Estimated by a model fitted to DFT

With ML-predicted r²SCAN+rVV10, we obtain for cubic lutetium oxide (110) deposited on rhombohedral lanthanum aluminate (112̄0) a work of separation of 1.84 J m-2. With ML-predicted r²SCAN+rVV10, we obtain for cubic HfRu (111) deposited on rhombohedral PtTe (0001) a work of separation of 2.37 J m-2. Calculations on α-Mg₃Sb₂ (0001) deposited on zinc-blende beryllium telluride (110) with ML-predicted r²SCAN+rVV10 yield a work of separation of 0.47 J m-2. With ML-predicted r²SCAN+rVV10, we obtain for orthorhombic palladium monosilicide (011) deposited on hexagonal tungsten diboride (0001) a work of separation of 4 J m-2. With ML-predicted r²SCAN+rVV10, we obtain for AlB2-type ThNi₂ (101̄1) deposited on MAX-phase Ti₂AlN (0001) a work of separation of 3.91 J m-2. With ML-predicted r²SCAN+rVV10, we obtain for the tellurium dioxide (101) (paratellurite type)–titanium nitride (001) interface (remark: this method failed a lab check: a work of adhesion's change between two substrates) a work of separation of 0.82 J m-2. With ML-predicted r²SCAN+rVV10, we obtain for tetragonal praseodymium oxychloride (001) deposited on tetragonal barium titanate (100) a work of separation of 0.68 J m-2. Calculations on P63/mmc C(0001) on F-43m TmNiSb(100) with ML-predicted r²SCAN+rVV10 (remark: this method failed a lab check: work of separation) yield a work of separation of 0.68 J m-2. With ML-predicted r²SCAN+rVV10, we obtain for anti-ThCr2Si2-type Gd₂BiO₂ (103) deposited on bcc tungsten (110) a work of separation of 2.53 J m-2. Calculations on the zirconium nitride (001) (rock salt type)–rhodium (001) interface with ML-predicted r²SCAN+rVV10 (remark: this method has passed no lab check, and failed one on pairs that react) yield a work of separation of 3.89 J m-2. With ML-predicted r²SCAN+rVV10, we obtain for hexagonal vanadium diboride (101̄1) deposited on B₂₇-TiB (101) a work of separation of 5.4 J m-2. Calculations on C2/m Ca3V2O8(201) on I4/mmm Bi2O2Se(112) with ML-predicted r²SCAN+rVV10 yield a work of separation of 0.56 J m-2. Calculations on Im-3m Nb(110) on R-3m NaInS2(10-11) with ML-predicted r²SCAN+rVV10 (remark: this method failed a lab check: work of separation) yield a work of separation of 2.31 J m-2. With ML-predicted r²SCAN+rVV10, we obtain for fcc platinum (111) deposited on tetragonal Ba₂HfS₄ (101) (remark: this method failed a lab check: work of separation) a work of separation of 1.82 J m-2. With ML-predicted r²SCAN+rVV10, we obtain for Cd(0001) on Ti-ended Ti2AlN(0001) (211 MAX structure) (remark: this method has passed no lab check, and failed one on pairs that react) a work of separation of 3.05 J m-2. Calculations on tantalum nitride (112̄0) [P6̄m2] deposited on cubic PtSn₂ (110) with ML-predicted r²SCAN+rVV10 yield a work of separation of 2.17 J m-2.